Estimated by a model fitted to DFT

2H-AlN, O interstitial next to Ga on the Al site | estimated HSE (remark: shallow levels aren't counted) | transition level above valence band (0/-2): 3.08 eV
ZB InP, P antisite on the In site next to Cl on the P site | estimated HSE (remark: shallow levels aren't counted) | transition level above valence band (+1/0): 1.15 eV
α-quartz SiO$_{2}$, O vacancy next to Sn on the Si site | surrogate HSE (remark: shallow levels aren't counted) | transition level above valence band (-1/-2): 7.49 eV
monoclinic HfO$_{2}$, Mo on the Hf site next to Lu on the Hf site | estimated HSE (remark: shallow levels aren't counted) | transition level above valence band (0/-1): 3.48 eV
alpha-Al$_{2}$O$_{3}$, Ti on the Al site next to Sn on the Al site | estimated HSE (remark: shallow levels aren't counted) | transition level above valence band (+2/+1): 3.58 eV
hexagonal BN, Nb on the B site next to Ca on the B site | surrogate HSE (remark: shallow levels aren't counted) | transition level above valence band (+1/0): 2.81 eV
zircon (ZrSiO$_{4}$), Fe interstitial next to In on the Zr site | estimated HSE (remark: shallow levels aren't counted) | transition level above valence band (0/-1): 4.69 eV
4H-SiC (P6$_{3}$mc, No. 186), Zn on the C site next to Be on the C site | ML-HSE (remark: shallow levels aren't counted) | transition level above valence band (-1/-2): 1.83 eV
zinc-blende GaAs (F$\bar{4}$3m, No. 216), P on the Ga site next to Nb on the Ga site | surrogate HSE (remark: shallow levels aren't counted) | transition level above valence band (+2/+1): 0.76 eV
beta-Ga$_{2}$O$_{3}$ (C2/m, No. 12), Zr on the Ga site next to Mn on the Ga site | surrogate HSE (remark: shallow levels aren't counted) | transition level above valence band (+1/0): 2.35 eV
tetragonal rutile SnO$_{2}$, Sn vacancy next to Be on the Sn site | surrogate HSE (remark: shallow levels aren't counted) | transition level above valence band (-2/-3): 2.71 eV
zinc-blende GaSb (F$\bar{4}$3m, No. 216), F interstitial next to La on the Ga site | ML-estimated HSE (remark: shallow levels aren't counted) | transition level above valence band (+1/-1): 0.06 eV
beta-Si$_{3}$N$_{4}$ (P6$_{3}$/m, No. 176), C on the Si site next to C on the N site | ML-estimated HSE (remark: shallow levels aren't counted) | transition level above valence band (+3/+2): 0.05 eV
hexagonal GaN, Na interstitial next to Mn on the Ga site | ML-predicted HSE (remark: shallow levels aren't counted) | transition level above valence band (+2/+1): 0.43 eV
Si2N2O (Cmc21), Cu on Si's site next to F on O's site | estimated HSE (remark: shallow levels aren't counted) | transition level above valence band (-2/-4): 6.32 eV
zincite (ZnO), Zn vacancy next to a Zn antisite on the O site | ML-estimated HSE (remark: shallow levels aren't counted) | transition level above valence band (+2/0): 1.62 eV
diamond cubic Si (Fd-3m), Pd on Si's site next to Pd on Si's site | ML-HSE (remark: shallow levels aren't counted) | transition level above valence band (0/-1): 0.88 eV
ordered Hf$_{0.5}$Zr$_{0.5}$O$_{2}$ (Pc, No. 7), Re on the Zr site next to La on the Hf site, ordered alloy structure | surrogate HSE (remark: shallow levels aren't counted) | transition level above valence band (+2/+1): 2.61 eV
CaF2 (Fm-3m), Si on Ca's site next to interstitial Cu | surrogate HSE (remark: shallow levels aren't counted) | transition level above valence band (-2/-3): 8.86 eV
rutile TiO2 (P42/mnm), Ag on Ti's site next to Y on Ti's site | ML-HSE (remark: shallow levels aren't counted) | transition level above valence band (-2/-4): 1.24 eV
rock-salt MgO, Ti on the Mg site next to Nb on the Mg site | surrogate HSE (remark: shallow levels aren't counted) | transition level above valence band (+2/+1): 4.35 eV
rutile GeO2 (P42/mnm), C on O's site next to a vacancy of Ge | ML-estimated HSE (remark: shallow levels aren't counted) | transition level above valence band (-2/-4): 3.65 eV
wurtzite BeO (P6$_{3}$mc, No. 186), Ni interstitial next to C on the O site | ML-HSE (remark: shallow levels aren't counted) | transition level above valence band (+5/+4): 0.27 eV
Cu2O (Pn-3m), Zn on Cu's site next to a vacancy of O | ML-estimated HSE (remark: shallow levels aren't counted) | transition level above valence band (+1/0): 1.48 eV
HfSiO$_{4}$ (I4$_{1}$/amd, No. 141), Ga on the Si site next to Ag on the Si site | estimated HSE (remark: shallow levels aren't counted) | transition level above valence band (0/-1): 1.08 eV